Estimates, from a fitted model

Columns: ML-estimated hardness [GPa]; ML-estimated formation enthalpy [eV per atom]; ML-estimated atomic volume [Å³]
V2O, 8.7, -1.5, 10.82
Al5Sc3Se12, 3.08, -1.4, 23.6
Ge13Sc126, 2.43, -0.38, 23.6
hexagonal CTa2Tl (P6_3/mmc), 4.07, -0.34, 15.68
cubic Pt0.94Pd0.06Sn0.57Bi1.35 (Pa-3), 4.27, -0.34, 24.3
La2InAg2, 2.59, -0.42, 26.8
BPdTaVW, 12.4, -0.40, 13.27
Nd2HoTaO7, 8.5, -3.7, 13.87
AuCoFePd, 2.49, -0.06, 13.90
YBeSi, 6.3, -0.69, 17.43
GaGe2S, 2.93, -0.48, 22.3
Nb0.75Ta0.25C0.94, 16.0, -0.74, 11.06
Ge2NiSc2, 7.2, -0.9, 16.98
BRh6Sc2, 6.5, -0.76, 14.01
Ge3YSmRh, 5.2, -0.9, 20.3
NbTaTiVW, 5.7, -0.08, 16.61
CuRh2, 1.74, 0.04, 13.25
Lu5Se6, 3.04, -2.0, 23.9
C2Nb2NiTi, 10.0, -0.65, 12.16
C3Rh3Tb, 8.7, -0.31, 12.58
Mo0.768Ti0.032B1.73C0.27, 18.6, -0.33, 8.63
La0.04Sm0.96PtIn, 3.97, -1.0, 22.2
B2GeMo5, 15.9, -0.36, 12.71
Bi1.37Sb0.385Ga0.165Pt, 3.95, -0.33, 24.1